formula & space group & case & method & remark & result \\
\hline
ordered ZrSi$_{0.5}$Sn$_{0.5}$Ge & P$\bar{4}$m2, #115 & - & ML-r²SCAN+rVV10 & - & compression modulus 115 GPa \\
Ga4TiO8 & C2/m & Ge on Ti's site & ML-DD-RSH-CAM & further charges may be stable & (+/0) charge transition level above the VBM 1.66 eV \\
B2 YAg(110) covered by α-Pt$_{2}$Si(101), lattice match 2 & - & - & ML-r²SCAN+rVV10 & this method failed a lab check & work of separation 3.13 J/m^2 \\
Lu$_{3}$Zr on an a-Al$_{2}$O$_{3}$ substrate & - & - & ML-DFT-r2SCAN & a learned potential made the glass; this method failed a lab check & EWF 3.42 eV \\
TiZr$_{4}$N$_{4}$ & I4/m, #87 & V$_\text{N}^{0}$ defect, N-rich & ML-DFT-r2SCAN & - & formation enthalpy 3.89 eV \\
CrLi$_{4}$O$_{5}$ & P$\bar{1}$, #2 & - & ML-r²SCANh & - & high-frequency relative permittivity 4.49 \\
interface of Sr$_{0.5}$Pb$_{0.5}$Ti$_{0.75}$Ge$_{0.25}$O$_{3}$ with LaAlO$_{3}$, coherently strained to (001)-oriented YLuO$_{3}$ & - & - & an ML model of a dielectric-dependent hybrid + spin-orbit coupling & this method failed a lab check & conduction band discontinuity ΔE$_{c}$ (positive if higher in the second layer) 1.74 eV \\
Zn$_{2}$RaO$_{3}$ & Immm, #71 & (110) face & ML-DFT-r2SCAN & - & ionization energy 3.83 eV \\